Surrogate-model predictions for materials that may not exist (not first-principles results).

We ran ML-r2SCAN on hexagonal Yb5Zr3 [P63/mcm, no. 193] and found that its estimated band gap is 0.00 eV. When monoclinic Rb3Ac2NpS6 [C2/m, no. 12] is calculated with ML-r2SCAN+rVV10, the estimated band gap is 1.31 eV. When Co5CuGa2 [Pbam] is calculated with ML-r2SCAN, the estimated band gap is 0.00 eV. When monoclinic Nb2VS9 [P21/m, no. 11] is calculated with ML-r2SCAN+rVV10, the estimated band gap is 0.00 eV. We ran ML-r2SCAN on triclinic Cu7Mo12S16 [P1, no. 1] and found that its estimated band gap is 0.00 eV. When orthorhombic CsScF4 [Pmmn, no. 59] is calculated with ML-r2SCAN+rVV10, the estimated band gap is 6.85 eV. When trigonal MgZrPt2 [P3m1, no. 156] is calculated with ML-r2SCAN, the estimated band gap is 0.00 eV. We ran ML-PBEsol on monoclinic PdV2S6 [C2/m, no. 12] and found that its estimated band gap is 0.00 eV.